Machine-learning estimates (not first-principles results)

With ML-HSE06 + spin-orbit coupling, we obtain for a MgS₁₋ₓSeₓ (x = 0.9375)/AlAs₁₋ₓSbₓ (x = 0.3125) heterostructure on a (001) InP substrate (remark: this method failed a lab check) a VBO (MgS₀.₀₆₂₅Se₀.₉₃₇₅ relative to AlAs₀.₆₈₇₅Sb₀.₃₁₂₅) of -1.94 eV. Calculations on a missing O atom in BaCa(CO₃)₂ in No. 26 with ML-DD-RSH-CAM (remark: further charges may be stable) yield a (+/0) donor level above the valence band of 4.64 eV. Calculations on a β-Al₀.₅In₀.₂₅Ga₁.₂₅O₃/β-AlGaO₃ heterostructure on a (010) β-AlGaO₃ substrate with an ML model of a dielectric-dependent hybrid + spin-orbit coupling (remark: this method failed a lab check) yield a VBO (β-Al₀.₅In₀.₂₅Ga₁.₂₅O₃ relative to β-AlGaO₃) of 0.17 eV. Calculations on Zn2PdF8 in C2/m with ML-r2SCAN+U yield an average electron effective mass of 3.3 m_e. With ML-r2SCAN meta-GGA, we obtain for RaTi(BO3)2 in R-3m an average electron effective mass of 1.76 m_e. Calculations on the ZnAlSbTe(112̄0) surface in No. 160 with ML-r2SCAN meta-GGA yield an ionization potential of 5.21 eV. Calculations on the Ga–Zr exchange defect in Zr₃GaSn in No. 221 (charge: 0) with ML-r2SCAN meta-GGA yield a close anti-site pair energy of 1.55 eV. With ML-r2SCAN+rVV10, we obtain for amorphous Al₁₉Si₁₀.₈Hf₈.₉O₄₇.₈N₁₃.₅ (remark: a learned potential made the glass) a modulus of elasticity of 147 GPa. With ML-HSE06 hybrid DFT, we obtain for Zn on the N site in Zn₂Ge₅N₈ in No. 111 (remark: further charges may be stable) a (0/−) acceptor level above the valence band of 2.67 eV. Calculations on Mn on Cs's site in Cs8TaNb7O24 in R3 with ML-r2SCAN with HSE06 band edges (remark: further charges may be stable) yield a (+/0) donor level above the valence band of 3.72 eV. Calculations on an InₓAl₁₋ₓAs (x = 0.1875)/InAs₁₋ₓPₓ (x = 0.75) heterostructure on a (110) In₀.₈₇₅Ga₀.₁₂₅As₀.₁₈₇₅P₀.₈₁₂₅ substrate with ML-HSE06 + spin-orbit coupling (remark: this method failed a lab check) yield a CBO (InAs₀.₂₅P₀.₇₅ relative to In₀.₁₈₇₅Al₀.₈₁₂₅As) of -0.61 eV. Calculations on perovskite yttrium scandate (001) with a hexagonal tantalum disilicide (101̄0) overlayer with ML-r2SCAN+rVV10 (remark: this method failed a lab check) yield a work per unit area to separate the interface into two free surfaces of 2.28 J m-2.